Properties predicted by machine learning for materials that may not exist.

AlGa₂Hg₄Mg₈Sr₉(1 1 0) surface [No. 87] by ML-r2SCAN → workfunction 2.65 eV
Ag2CdZn3Ga2S8 [P1], V on Cd's site by ML-r²SCAN with HSE06 band edges (remark: further charges may be stable) → (1+/0) level relative to the valence band maximum 1.62 eV